Learned estimates of DFT results for real and hypothetical materials (not first-principles results).

[ML-r²SCAN] TaNaF6 (Pmm2): static permittivity = 5.2
[ML-r²SCAN] CaTaO6As (P21/c): static permittivity = 13
[ML-HSEsol] CsAuZnO3 (R3m): static permittivity = 7
[ML-r²SCAN] HfMgLa2O6 (P21/c): static permittivity = 26
[ML-r2SCAN+rVV10] Tl2RbCs3F6 (Cmc21): static permittivity = 9
[ML-r²SCAN] BiNaSe2 (R-3m): static permittivity = 48
[ML-r2SCANh] ordered InSe0.75S0.25 (Pnma): static permittivity = 12
[ML-r2SCAN, with PBEsol+U's ε∞] Ra6ZrU3In2Te18 (P21/c): static permittivity = 22
[ML-r2SCAN+rVV10] BaTe2O6 (P-31m): static permittivity = 14
[ML-HSEsol] LaCa3P3 (P213): static permittivity = 23
[ML-r²SCAN] GaNa3P2 (Ibam): static permittivity = 16
[ML-r2SCAN and r2SCAN+rVV10] ordered CdTe0.25Se0.75 (P-43m): static permittivity = 10